Machine-learning estimates for known or invented materials

When amorphous zirconium lanthanum hafnium oxynitride (Zr0.37La0.36Hf0.27O1.346N0.316) is calculated with ML-r2SCAN meta-GGA (remark: a learned potential made the glass), the static dielectric constant is 24.7.

When amorphous Zn0.47In0.41Ti0.12O1.33 is calculated with ML-r2SCAN meta-GGA (remark: a learned potential made the glass), the static dielectric constant is 16.4.

When amorphous Ge0.7Bi0.2La0.1O1.85 is calculated with ML-r2SCAN meta-GGA (remark: a learned potential made the glass), the static dielectric constant is 11.5.

We ran ML-r2SCAN meta-GGA on amorphous Hf0.92Lu0.08Ox (remark: a learned potential made the glass) and found that its static dielectric constant is 18.8.

When amorphous Si47Ti27P16Mg10 oxide is calculated with ML-r2SCAN meta-GGA (remark: a learned potential made the glass), the static dielectric constant is 7.15.

When amorphous In53Ge36W11 oxide is calculated with ML-r2SCAN meta-GGA (remark: a learned potential made the glass), the static dielectric constant is 12.8.

We ran ML-r2SCAN meta-GGA on amorphous Sr55Hf45 oxide (remark: a learned potential made the glass) and found that its static dielectric constant is 14.7.

We ran ML-r2SCAN meta-GGA on amorphous Sr0.6W0.4O1.8 (remark: a learned potential made the glass) and found that its static dielectric constant is 10.9.

When amorphous Ge0.53Se0.31As0.16 is calculated with ML-r2SCAN meta-GGA (remark: a learned potential made the glass), the static dielectric constant is 20.8.

When amorphous hafnium yttrium oxynitride (Hf0.5Y0.5O0.717N0.689) is calculated with ML-r2SCAN meta-GGA (remark: a learned potential made the glass), the static dielectric constant is 22.3.

We ran ML-r2SCAN meta-GGA on amorphous Nb0.54La0.34Hf0.12O2.1 (remark: a learned potential made the glass) and found that its static dielectric constant is 22.4.

We ran ML-r2SCAN meta-GGA on amorphous Se0.64Sb0.24As0.12 (remark: a learned potential made the glass) and found that its static dielectric constant is 20.6.